{"compound": "trigonal CaFe14B8", "space_group": "P-3m1, #164", "method": "ML-DFT (PBEsol)", "bulk modulus K [GPa]": 210}
{"compound": "rhombohedral Ba3CuPuS6", "space_group": "R-3c, #167", "system": "(0001) facet, from the bulk band edges", "method": "ML-HSE06 hybrid DFT", "ionisation energy [eV]": 4.97}
{"compound": "trigonal Ba3CaGe2O8", "space_group": "P-3m1, #164", "method": "ML-r2SCAN meta-GGA", "bulk modulus K [GPa]": 85}
{"compound": "triclinic Sb6OsPt10", "space_group": "P-1, #2", "method": "ML-r2SCAN+rVV10", "bulk modulus K [GPa]": 169}
{"compound": "monolayer HfS2 on Pb(111)", "method": "ML-r2SCAN+rVV10 with HSE06 band edges", "remark": "this method failed a lab check", "Schottky barrier to the conduction band [eV]": 0.25}
{"compound": "hexagonal MoCu3H4", "space_group": "P6_3/mmc, #194", "method": "ML-DFT (PBEsol)", "estimated bandgap energy [eV]": 0.00}
{"compound": "RbSrVF6", "space_group": "Imma", "method": "ML-HSE06 hybrid DFT", "estimated bandgap energy [eV]": 3.71}
{"compound": "rhombohedral YAgGeTe3", "space_group": "R3m, #160", "system": "v_Ag, under the most favorable growth conditions for the defect", "method": "ML-r2SCAN with HSE06 band edges", "remark": "further charges may be stable", "formation energy for EF in the middle of the band gap [eV]": -0.42}
{"compound": "hexagonal Zr", "space_group": "P6_3/mmc, #194", "system": "dilute Cu impurity", "method": "ML-r2SCAN meta-GGA", "impurity solution energy relative to its pure element [eV]": 0.58}
{"compound": "amorphous Si0.71Al0.18Y0.11O1.855", "method": "ML-r2SCAN meta-GGA", "remark": "a learned potential made the glass", "estimated E_gap (incl. tail states) [eV]": 4.77}
{"compound": "orthorhombic Lu3Ag3B8", "space_group": "Immm, #71", "system": "(001) facet", "method": "an ML model of the study of adsorption in HSE06 (starting from r2SCAN's structures)", "E_ads(H) from HSE06 [eV]": -0.48}
{"compound": "MoV/amorphous Al2O3 interface, with 4.5 O/nm² at the interface", "method": "ML-r2SCAN meta-GGA", "remark": "a learned potential made the glass; this method failed a lab check", "effective metal work function [eV]": 4.32}
{"compound": "tetragonal Y3Nb4Cr6Si8O9", "space_group": "P-4m2, #115", "method": "ML-r2SCAN meta-GGA", "bulk modulus K [GPa]": 153}
{"compound": "rhombohedral Rh3S8", "space_group": "R-3c, #167", "method": "ML-r2SCAN meta-GGA", "formation energy from the elements [eV/atom]": -0.48}
{"compound": "amorphous Ge0.32Sb0.13Se0.42S0.13", "method": "ML-r2SCAN+D3", "remark": "a learned potential made the glass", "energy of formation [eV/atom]": -0.16}
{"compound": "a-SiO2/(Ca,Po)Ox/a-HfO2 (Ca:Po = 75:25 in the interlayer)", "method": "ML-r2SCAN meta-GGA", "remark": "a learned potential made the glass; this method failed a lab check; the HfO2 is largely crystalline", "threshold voltage shift [V]": -0.982}